Approximate values from a learned model for real and hypothetical materials:

Within ML-r2SCAN with HSE06 band edges, Hf$_{3}$Rh$_{5}$ on a ZnO(000$\bar{1}$) substrate (remark: this method failed a lab check) is found to have a Schottky barrier to the conduction band of 0.1 eV.
Within ML-r2SCAN with HSE06 band edges, ZrIr$_{3}$ on a GaAs(001) substrate (remark: this method failed a lab check) is found to have a Schottky barrier to the conduction band of 0.5 eV.
Within ML-r2SCAN with HSE06 band edges, MgRh on an AlGaN$_{2}$(10$\bar{1}$0) substrate (remark: this method failed a lab check) is found to have a Schottky barrier to the conduction band of 2.3 eV.
MoN on an AlP(001) substrate was studied in ML-r2SCAN with HSE06 band edges (remark: this method failed a lab check), where its Schottky barrier to the conduction band equals 0.8 eV.
ScRe2 on β-Ga2O3(001) was studied in ML-r2SCAN with HSE06 band edges (remark: this method failed a lab check), where its Schottky barrier to the conduction band equals 0.0 eV.
Within ML-r2SCAN with HSE06 band edges, Y2Au on GaN(0001) (remark: this method failed a lab check) is found to have a Schottky barrier to the conduction band of 0.9 eV.
Within ML-r2SCAN with HSE06 band edges, VRh on a CdSe(000$\bar{1}$) substrate (remark: this method failed a lab check) is found to have a Schottky barrier to the conduction band of 0.2 eV.
V3Ir on CdS(0001) was studied in ML-r2SCAN with HSE06 band edges (remark: this method failed a lab check), where its Schottky barrier to the conduction band equals -0.2 eV.
Within ML-r2SCAN with HSE06 band edges, AuIn$_{2}$ on a CdTe(001) substrate (remark: this method failed a lab check) is found to have a Schottky barrier to the conduction band of 0.3 eV.
IrSn2 on AlN(0001) was studied in ML-r2SCAN with HSE06 band edges (remark: this method failed a lab check), where its Schottky barrier to the conduction band equals 2.6 eV.
ZrSi$_{2}$ on a ZnO(0001) substrate was studied in ML-r2SCAN with HSE06 band edges (remark: this method failed a lab check), where its Schottky barrier to the conduction band equals -0.8 eV.
ZrIr2 on GaAs(110) was studied in ML-r2SCAN with HSE06 band edges (remark: this method failed a lab check), where its Schottky barrier to the conduction band equals 0.4 eV.
ScNi on a ZnS(110) substrate was studied in ML-r2SCAN with HSE06 band edges (remark: this method failed a lab check), where its Schottky barrier to the conduction band equals 0.9 eV.
Within ML-r2SCAN with HSE06 band edges, SrSi on a β-Ga$_{2}$O$_{3}$(001) substrate (remark: this method failed a lab check) is found to have a Schottky barrier to the conduction band of -0.2 eV.
Ti$_{5}$Sn$_{3}$ on an AlGaN$_{2}$(10$\bar{1}$0) substrate was studied in ML-r2SCAN with HSE06 band edges (remark: this method failed a lab check), where its Schottky barrier to the conduction band equals 1.4 eV.
Within ML-r2SCAN with HSE06 band edges, Hf$_{2}$Ga$_{3}$ on an AlGaN$_{2}$(10$\bar{1}$0) substrate (remark: this method failed a lab check) is found to have a Schottky barrier to the conduction band of 1.5 eV.